| crystal | symmetry | method | CBM effective mass [m_0] |
|---|---|---|---|
| cubic Mg2PuBr8 | P-43m, no. 215 | ML-r²SCAN+rVV10 | 13.2 |
| Li6Hf2O7 | C2/c | ML-r2SCAN | 0.92 |
| monoclinic GaCa2Al2(PO4)2(OH)F4·2H2O | P21/m, no. 11 | ML-r2SCAN | 0.56 |
| tetragonal AcCeAl3Tl2AsS7 | I4, no. 79 | ML-r²SCAN+rVV10 | 5.7 |
| rhombohedral ordered Ba1.5Sr1.5O8 | R-3m, no. 166 | ML-HSE06 + spin-orbit coupling | 3.2 |
| monoclinic Sr2YAlO6 | P21/c, no. 14 | ML-r2SCAN | 1.59 |
| orthorhombic C9H8N2O7 | Fdd2, no. 43 | ML-r²SCAN+rVV10 | 7.8 |
| monoclinic Ba2PdTeO6 | C2/m, no. 12 | ML-r2SCAN | 3.8 |
| Zn6HfS8 | Fm-3m | ML-r2SCAN | 0.39 |
| triclinic C14H10O4Nb2 | P-1, no. 2 | ML-r²SCAN+rVV10 | 5.5 |
| monoclinic VO(AsO4) | C2/m, no. 12 | ML-r²SCAN+rVV10 | 3.6 |
| RhCdAlS3 | Cm | ML-r2SCAN | 0.68 |
| rhombohedral KSrSeI | R3m, no. 160 | ML-r²SCAN+rVV10 | 0.48 |
| trigonal TlMgMo2O8 | P-3m1, no. 164 | ML-r²SCAN+U | 9.2 |
| trigonal RbCsTeS | P3m1, no. 156 | ML-r²SCAN+rVV10 | 0.42 |
| triclinic Cu3(SeO3)2Br2 | P-1, no. 2 | ML-r2SCAN | 4.8 |